To the reader: each result here is what a machine-learned model estimates the named functional would give, not a calculation or measurement. Some random noise has been added.

Question: For the nearest-neighbour pair of one La atom in place of a host Si atom and a single Bi atom replacing N in Si3N4 (P63/m), what is the binding energy (energy released when two neutral defects form a neutral pair) in ML-HSE06? Answer: 4.7 eV.
Note on substitutional P sitting between the TiNi2Ga film and the Si(111) surface (remark: an idealized interface): segregation energy (negative when the best interface site is more stable than a site inside the semiconductor) with ML-r2SCAN is about 0.0 eV.
In this work, the neutral-state binding energy for a complex of the B_Ti substitutional defect and the Sn_Ti substitutional defect at nearest-neighbour separation in SrTiO3 at the ML-HSE06 level is 0.6 eV.
The entry for substitutional Mg on the Ge site paired with Au at an interstitial site at nearest-neighbour distance in germanium records the ML-HSE06 binding energy (drop in energy from two distant neutral defects to one neutral pair) as 2.69 eV.
Next is Cu(111) on M′-fergusonite-type YTaO4(010) with 4.7e14 C atoms per square centimetre between them (remark: not checked against measurements), where ML-r2SCAN puts the work of separation (relaxed separated slabs minus the joined interface, per unit area, with the impurity on its preferred side) at 0.3 J/m².
According to ML-r2SCAN+rVV10, the work of separation after relaxation for the interface between Fe(110) and NiGe(210) (MnP structure) containing 0.60 ML of H (remark: this method has passed no lab check, and failed one on pairs that react) equals 2.1 J/m2.
Modelling the Ti interstitial sitting between the ScNiSi film and the Si(111) surface (remark: an idealized interface) with ML-r2SCAN, one finds that the segregation energy (negative when the best interface site is more stable than a site inside the semiconductor) is -0.3 eV.
Going by ML-HSE06, the defect-pair binding energy for the nearest-neighbour configuration of one As atom in place of a host B atom and the Fe interstitial in cubic BN (remark: all defects neutral) should be 1.1 eV.
The ML-HSE06 defect binding energy (pair and separate parts all uncharged, positive means bound) for Mo at an interstitial site and Mn at a site normally held by Ga on neighbouring sites in GaN (P63mc) is 2.5 eV.
The table lists the ML-HSE06 neutral binding energy (referenced to the two isolated neutral defects, positive if pairing is favoured) for zinc-blende ZnS containing an interstitial Fe atom and N occupying one S site as nearest neighbours as about 3.2 eV.
Q: What is the ML-HSE06 total cluster binding energy for the vacancy-centred BSb3V cluster in Ge (remark: all defects neutral)? A: 4.4 eV.
Checked the ML-HSE06 binding energy (drop in energy from two distant neutral defects to one neutral pair) for Ag at a site normally held by Si and the Ru_Ge substitutional defect side by side in SiGe, ordered as zinc blende (the real alloy is random) and got 0.5 eV.
Method: ML-HSE06; property: binding energy (drop in energy from two distant neutral defects to one neutral pair); structure: the nearest-neighbour configuration of the Zn monovacancy and Co on the Zn sublattice in crystalline InGaZnO4, with Ga and Zn ordered in rows; value: 2.9 eV.
Property: dopant segregation energy; system: Se on a host lattice site at the Mo3Ga/Si(110) interface (remark: an idealized interface); ML-r2SCAN value: -2.5 eV.
The entry for a film of Pd(001) on W2C(111) (ζ-Fe2N structure) with Cl impurities at 5.1e14 cm⁻² at the interface (remark: not checked against measurements) records the ML-r2SCAN separation energy per unit area (after relaxation, impurity kept on the side that minimizes the energy) as about 0.7 J/m².
